A machine-learned model estimated all of the following values to approximate the stated functional; they are not calculations or measurements. Some random noise has been added.

At the ML-predicted HSE level, the binding energy (positive if they attract) (between neutral defects) for the Re–Na complex (Re_Si–Na_Si) in zinc-blende Si0.5Ge0.5 (#216, compositionally ordered alloy) is 0.7 eV.
In the case of one Mg atom in place of a host Si atom at the interface of Gd (hcp) on SiGe(110) (remark: an idealized interface), the dopant segregation energy (best interface site relative to the semiconductor interior, negative if the interface is preferred) from ML-predicted r²SCAN is -1.48 eV.
The interfacial segregation energy for interstitial Ta where YSi (CrB type) meets SiGe(001) (remark: an idealized interface), according to ML-predicted r²SCAN, is -2.5 eV.
Evaluating the vacancy-dopant cluster binding energy (amount by which the neutral cluster lies below all its isolated neutral parts) for the dopant-decorated vacancy InBi3V in diamond-cubic Ge (Fd-3m) with ML-predicted HSE gives about 5.3 eV.
